Task: estimate the ML-HSE result for rhombohedral Sn2SbTe2 (R3m).
Answer: estimated energy gap 0.0 eV

Q: What does ML-HSE give for rhombohedral ordered Cs2K0.5Na0.5FeF6 (R-3m)?
A: The estimated energy gap is 5.3 eV.

Q: What does ML-HSE give for Sc16OsRe15N48 (P1)?
A: The estimated energy gap is 0.9 eV.

Q: What does ML-G0W0 with spin-orbit coupling give for monoclinic ordered Cs0.5K0.5NbCl6 (P2/c)?
A: The estimated energy gap is 4.5 eV.

Task: estimate the ML-HSE result for TiTa2W5Hg (P4/nmm).
Answer: estimated energy gap 0.0 eV

Task: estimate the ML-HSE result for triclinic C15H13I3O2 (P-1).
Answer: estimated energy gap 3.2 eV

Q: What does ML-HSE give for monoclinic Li8TlPb2BiO12 (C2)?
A: The estimated energy gap is 2.6 eV.

Task: estimate the ML-HSE result for cubic LaTi4Mn5CuO16 (Im-3).
Answer: estimated energy gap 1.3 eV

Q: What does ML-HSE give for monoclinic C14H4O6 (P21/c)?
A: The estimated energy gap is 2.6 eV.

Task: estimate the ML-HSE06 with spin-orbit coupling result for monoclinic RbPSe2 (Cc).
Answer: estimated energy gap 2.5 eV

Task: estimate the ML-HSE result for C30H18F4 (P-1).
Answer: estimated energy gap 2.8 eV

Q: What does ML-HSE give for K2Pb2Ti3 (Pnma)?
A: The estimated energy gap is 0.3 eV.

Q: What does ML-G0W0 with spin-orbit coupling give for monoclinic Cs6W2O6S (C2/m)?
A: The estimated energy gap is 3.0 eV.

Q: What does ML-HSE give for triclinic SrBi2Au (P-1)?
A: The estimated energy gap is 0.0 eV.

Q: What does ML-HSE give for cubic Ra2YBiGa6 (Fm-3m)?
A: The estimated energy gap is 0.0 eV.

Q: What does ML-HSE give for monoclinic In5GaS7 (P21/m)?
A: The estimated energy gap is 1.1 eV.

Task: estimate the ML-HSE result for monoclinic CaZnP2O7 (P21/c).
Answer: estimated energy gap 6.7 eV

Q: What does ML-HSE give for rhombohedral GdSc3In3BiO12 (R3m)?
A: The estimated energy gap is 3.8 eV.

Task: estimate the ML-HSE result for CuHgPtNaS4 (I-4).
Answer: estimated energy gap 1.2 eV

Task: estimate the ML-evGW0 result for monoclinic RuSe4 (Cm).
Answer: estimated energy gap 0.9 eV

Q: What does ML-HSE give for monoclinic C3H8CaNO7P (P21)?
A: The estimated energy gap is 6.7 eV.

Q: What does ML-HSE give for Ag8Mn8Ga9SbTe24 (I-4m2)?
A: The estimated energy gap is 0.9 eV.

Q: What does ML-HSE give for orthorhombic KSb(NO3)F3 (Pbca)?
A: The estimated energy gap is 4.9 eV.

Q: What does ML-HSE give for orthorhombic CaPa2F11 (Ibam)?
A: The estimated energy gap is 0.0 eV.

Task: estimate the ML-HSE result for In2Ga2GeSiN3P (Cm).
Answer: estimated energy gap 1.2 eV

Task: estimate the ML-HSE result for monoclinic Pb8Br19AlCl2N2 (P21).
Answer: estimated energy gap 2.6 eV

Q: What does ML-HSE give for trigonal CaMnTeO6 (P312)?
A: The estimated energy gap is 4.3 eV.

Q: What does ML-HSE give for triclinic K4UAl3AgHg3Te12 (P-1)?
A: The estimated energy gap is 1.6 eV.

Q: What does ML-HSE give for monoclinic Po2IrPtPb4 (P21/m)?
A: The estimated energy gap is 0.0 eV.

Q: What does ML-HSE give for CoFe3(AsO4)4 (Pm)?
A: The estimated energy gap is 3.1 eV.

Q: What does ML-HSE give for orthorhombic La2SnSe (Cmcm)?
A: The estimated energy gap is 0.0 eV.

Q: What does ML-HSE give for rhombohedral ordered Mg0.5Hg0.5I (R-3m)?
A: The estimated energy gap is 2.9 eV.